Estimated by a model fitted to DFT

Within estimated r²SCAN+rVV10, cubic Ni(100)/orthorhombic Rh2O3(001) (remark: this method failed a lab check: work of separation) is found to have an ideal work of separation (W_sep) of 3.3 J m⁻².
Im-3m Li(100) on Im-3m K(110) was studied in estimated r²SCAN+rVV10, where its ideal work of separation (W_sep) equals 0.4 J m⁻².
cubic HfRu(111)/tetragonal WSi2(110) was studied in estimated r²SCAN+rVV10, where its ideal work of separation (W_sep) equals 4.99 J m⁻².
Within estimated r²SCAN+rVV10, a Sb(0001)/corundum-type In2O3(11−20) stack (remark: this method failed a lab check: a work of adhesion's change between two substrates) is found to have a separation work of 0.52 J m⁻².
rhombohedral Sr2NBr(0001)/trigonal CaCd2As2(0001) was studied in estimated r²SCAN+rVV10, where its ideal work of separation (W_sep) equals 0.28 J m⁻².
cubic BaNbO3(100)/hexagonal MoSe2(0001) was studied in estimated r²SCAN+rVV10 (remark: this method failed a lab check: work of separation), where its ideal work of separation (W_sep) equals 1.1 J m⁻².
Within estimated r²SCAN+rVV10, tetragonal Zr3Ge(100)/cubic TmMg(100) is found to have an ideal work of separation (W_sep) of 2.79 J m⁻².
Within estimated r²SCAN+rVV10, C2/m NbSb2(20-1) on P63/mmc Os(0001) is found to have an ideal work of separation (W_sep) of 2.9 J m⁻².